Estimated by a model fitted to DFT

[ML-estimated r2SCAN+rVV10] Ccce AuSn4(110)/R-3m NaScO2(10-14) (remark: this method failed a lab check: work of separation): work of separation per unit area = 0.5 J m-2
[ML-estimated r2SCAN+rVV10] Pm-3m ZrIr3(111)/I4/mmm Mn2Au(110): work of separation per unit area = 4 J m-2